Estimates for ideal, clean interfaces

formula  theory  remark  result
Sc3InN(100) [Pm-3m] on ZrH2(112) [I4/mmm]  surrogate r²SCAN+rVV10  -  work of separation per unit area 2.1 J m⁻²
MoSi2(001) [I4/mmm] on BaTe(100) [Fm-3m]  surrogate r²SCAN+rVV10  this method failed a lab check: work of separation  work of separation per unit area 0.8 J m⁻²
W(110) [Im-3m] on Ba3W2O9(01-12) [R-3c]  surrogate r²SCAN+rVV10  this method failed a lab check: work of separation  work of separation per unit area 0.9 J m⁻²
P4/mmm TiAl(101) on Pmn21 TaIrTe4(001)  surrogate r²SCAN+rVV10  -  work of separation per unit area 1.1 J m⁻²
Pd4Se(100) [P-42_1c] on CuAu(101) [P4/mmm]  surrogate r²SCAN+rVV10  -  work of separation per unit area 3 J m⁻²
Fm-3m InTe(111) on P6/mmm AlB2(0001)  surrogate r²SCAN+rVV10  -  work of separation per unit area 1.2 J m⁻²
NdScO3(001) [Pnma] on Bi2Al4O9(100) [Pbam]  surrogate r²SCAN+rVV10  -  work of separation per unit area 0.7 J m⁻²
Nb4N5(001) [I4/m] on Hf(10-10) [P6_3/mmc]  surrogate r²SCAN+rVV10  -  work of separation per unit area 4.4 J m⁻²
La2Hf2O7(110) [Fd-3m] on Gd2Sn2O7(110) [Fd-3m]  surrogate r²SCAN+rVV10  -  work of separation per unit area 2.4 J m⁻²
NbGa3(001) [I4/mmm] on SiO2(101) [P4_32_12]  surrogate r²SCAN+rVV10  this method failed a lab check: work of separation  work of separation per unit area 1.7 J m⁻²
Cu3VS4(110) [P-43m] on BaNb2O6(010) [C222_1]  surrogate r²SCAN+rVV10  -  work of separation per unit area 0.7 J m⁻²
B-ended AlB2(0001)–Li(110) interface  surrogate r²SCAN+rVV10  this method has passed no lab check, and failed one on pairs that react  interface separation energy 3.6 J m⁻²
BiFeO3(11-20) [R3c] on CaSnO3(001) [Pnma]  surrogate r²SCAN+rVV10  -  work of separation per unit area 3 J m⁻²
Ti5Si3(10-10) [P6_3/mcm] on NaBr(110) [Fm-3m]  surrogate r²SCAN+rVV10  this method failed a lab check: work of separation  work of separation per unit area 0.9 J m⁻²
SrSn(010) [Cmcm] on ThRh3(110) [Pm-3m]  surrogate r²SCAN+rVV10  -  work of separation per unit area 2.4 J m⁻²
Fm-3m SrSe(100) on P-3m1 CaMg2N2(0001)  surrogate r²SCAN+rVV10  -  work of separation per unit area 0.6 J m⁻²
AlTi4N3(0001) [P6_3/mmc] on HoRh(111) [Pm-3m]  surrogate r²SCAN+rVV10  -  work of separation per unit area 4 J m⁻²
Ti2GaC(0001) [P6_3/mmc] on Cs2TeCl6(100) [Fm-3m]  surrogate r²SCAN+rVV10  this method failed a lab check: work of separation  work of separation per unit area 0.7 J m⁻²
Mo(110) [Im-3m] on ZrRu(100) [Pm-3m]  surrogate r²SCAN+rVV10  -  work of separation per unit area 5 J m⁻²
PtSi(011) [Pnma] on Ca3SiO(110) [Pnma]  surrogate r²SCAN+rVV10  this method failed a lab check: work of separation  work of separation per unit area 2.1 J m⁻²
Fm-3m Co(111) on I-42d AgAlTe2(101)  surrogate r²SCAN+rVV10  this method failed a lab check: work of separation  work of separation per unit area 1.7 J m⁻²
P63/mmc PdTe(0001) on Pm-3m NbIr3(111)  surrogate r²SCAN+rVV10  -  work of separation per unit area 3.1 J m⁻²
V2B3(010) [Cmcm] on ScNi2(100) [Fd-3m]  surrogate r²SCAN+rVV10  -  work of separation per unit area 4.5 J m⁻²
Ta2N(0001) [P-31m] on ZrTe(10-10) [P-6m2]  surrogate r²SCAN+rVV10  -  work of separation per unit area 2.4 J m⁻²